Machine-learning estimates for known or invented materials.

Calculations on EuSi2/β-Ga2O3(100) with ML-r2SCAN with HSE06 band edges (remark: this method failed a lab check) yield an n-type SBH of 0.06 eV.
Calculations on the (0001) Ti2Fe3B surface [R-3m] with ML-DFT (r2SCAN) yield a specific surface energy of 2.85 J/m2.
With ML-r2SCAN with HSE06 band edges, we obtain for a Cr substitutional on Zn in ordered ZnSe0.2S0.8 [I-4m2] (remark: further charges may be stable) a (+/0) defect level above the top of the valence band of 0.92 eV.
Calculations on the (0001) Rh3TlPbS2 surface [R-3m] with ML-r2SCAN+rVV10 yield an E_vac − EF of 4.67 eV.